FeNi₃Pd₂ (P4/mmm) | ML-r2SCAN meta-GGA | spontaneous magnetization 0.938 T
Sr₃Ag₂Au₉ (Immm) | ML-r2SCAN meta-GGA | optical absorption per unit volume of a small spherical particle in water between 400 and 700 nm 28.9 μm²/μm³
Cs6I5Cl (C2/m) | ML-r2SCAN with spin–orbit coupling | k-linear spin-splitting coefficient of the valence band 0.0000 eV Å
Y₄Cu₃Ge₂Pd₂ (C2/m) | ML-r2SCAN meta-GGA | interband part of Im ε(ω) at a photon energy of 0.5 eV 58
Al₄Pd₂Rh (P6₃/mmc) | ML-r2SCAN meta-GGA | αs (opaque sample) 39.4 %
Ga₁₀Si₂Hg₃Pt₁₀ (Cccm) | ML-r2SCAN meta-GGA | L* (CIELAB colour) 80.1
CaSrPd2In2 (P-3m1) | ML-r2SCAN meta-GGA | imaginary permittivity ε″ at 633 nm 8.8
Ca₂CrIn₄Ga (P4̄m2) | ML-r2SCAN meta-GGA | αs (opaque sample) 34.8 %